Learned estimates of DFT results for materials that may not exist (not first-principles results):

We ran ML-r2SCAN+rVV10 with HSE06 band edges on the tetragonal WB (001)/InSe (0001) [P-6m2] contact (remark: this method failed a lab check) and found that its Φ_Bn is -0.16 eV.
When I41/amd Mo2N(001) on C2/c Lu2SiO5(10-1) is calculated with ML-r2SCAN+rVV10 with HSE06 band edges (remark: this method failed a lab check), the Φ_Bn is 1.90 eV.
When Pnma PtGe(001) on F-43m AlP(110) is calculated with ML-r2SCAN+rVV10 with HSE06 band edges (remark: this method failed a lab check), the Φ_Bn is 0.91 eV.
When the rutile RuO2 (110)/tetragonal Zr3GeO8 (101) contact is calculated with ML-r2SCAN+rVV10 with HSE06 band edges (remark: this method failed a lab check), the Φ_Bn is 3.44 eV.
When the η′-Cu6Sn5 (001)/anti-PbCl2-type Cs2S (101) contact is calculated with ML-r2SCAN+rVV10 with HSE06 band edges (remark: this method failed a lab check), the Φ_Bn is 1.60 eV.
When the bcc Cr (111)/monoclinic ScTaO4 (010) contact is calculated with ML-r2SCAN+rVV10 with HSE06 band edges (remark: this method failed a lab check), the Φ_Bn is 1.13 eV.
We ran ML-r2SCAN+rVV10 with HSE06 band edges on the bcc Ta (100)/orthorhombic Sr3As4 (110) contact (remark: this method failed a lab check) and found that its Φ_Bn is 0.39 eV.
We ran ML-r2SCAN+rVV10 with HSE06 band edges on the tetragonal Mn2Au (001)/orthorhombic KNbO3 (100) contact (remark: this method failed a lab check) and found that its Φ_Bn is 0.00 eV.
We ran ML-r2SCAN+rVV10 with HSE06 band edges on R-3m Bi(0001) on Cmc21 SrBi2Ta2O9(100) (remark: this method failed a lab check) and found that its Φ_Bn is 0.40 eV.
When the cubic Ca (110)/rock-salt KH (100) contact is calculated with ML-r2SCAN+rVV10 with HSE06 band edges (remark: this method failed a lab check), the Φ_Bn is 0.61 eV.
We ran ML-r2SCAN+rVV10 with HSE06 band edges on Pm-3m ScAl3(110) on P63/mmc MoTe2(0001) (remark: this method failed a lab check) and found that its Φ_Bn is 0.29 eV.
When the cubic TmMg (100)/rhombohedral KTbS2 (10-14) contact, lattice match 3 is calculated with ML-r2SCAN+rVV10 with HSE06 band edges (remark: this method failed a lab check; 4f levels left out), the Φ_Bn is 0.22 eV.
When the cubic LuS (100)/tetragonal HfO2 (001) contact is calculated with ML-r2SCAN+rVV10 with HSE06 band edges (remark: this method failed a lab check), the Φ_Bn is 0.96 eV.
When the perovskite Ti3AlC (100)/orthorhombic SiSe2 (010) contact is calculated with ML-r2SCAN+rVV10 with HSE06 band edges (remark: this method failed a lab check), the Φ_Bn is 1.09 eV.
We ran ML-r2SCAN+rVV10 with HSE06 band edges on I4/mmm WSi2(001) on I4/mmm Sr4P2O(101) (remark: this method failed a lab check) and found that its Φ_Bn is 0.70 eV.
When the fcc Au (100)/hexagonal CdSe (0001)A contact is calculated with ML-r2SCAN+rVV10 with HSE06 band edges (remark: this method failed a lab check), the Φ_Bn is 0.40 eV.
We ran ML-r2SCAN+rVV10 with HSE06 band edges on the cubic TaN (100)/orthorhombic Cd2GeAs4 (001) contact (remark: this method failed a lab check) and found that its Φ_Bn is 0.67 eV.
When I4/mmm WSi2(001) on I-42d AgInSe2(101) is calculated with ML-r2SCAN+rVV10 with HSE06 band edges (remark: this method failed a lab check), the Φ_Bn is -0.09 eV.
We ran ML-r2SCAN+rVV10 with HSE06 band edges on the body-centered tetragonal In (110)/rhombohedral AgInO2 (01-12) contact (remark: this method failed a lab check) and found that its Φ_Bn is -0.10 eV.
We ran ML-r2SCAN+rVV10 with HSE06 band edges on I4/mmm In(101) on P63mc CdS(10-10) (remark: this method failed a lab check) and found that its Φ_Bn is 0.39 eV.
When I4/mmm In(001) on F-43m GaSb(100), fit 2 is calculated with ML-r2SCAN+rVV10 with HSE06 band edges (remark: this method failed a lab check), the Φ_Bn is 0.58 eV.
We ran ML-r2SCAN+rVV10 with HSE06 band edges on Pm-3m CoAl(110) on R3c Ag3AsS3(11-20) (remark: this method failed a lab check) and found that its Φ_Bn is 1.11 eV.
When R-3m Pt3Te4(0001) on Fm-3m CaSe(100) is calculated with ML-r2SCAN+rVV10 with HSE06 band edges (remark: this method failed a lab check), the Φ_Bn is 2.18 eV.
When the fcc Ag (111)/rhombohedral RbLaS2 (10-14) contact is calculated with ML-r2SCAN+rVV10 with HSE06 band edges (remark: this method failed a lab check), the Φ_Bn is 0.99 eV.